Predictions of a model fitted to DFT for possibly hypothetical materials (not first-principles results):

Calculations on La₇In₃Ga₃ [Pm] with ML-r²SCAN yield a volume-normalized absorption cross section of a small nanosphere in water (700–1350 nm) of 4.88 μm²/μm³.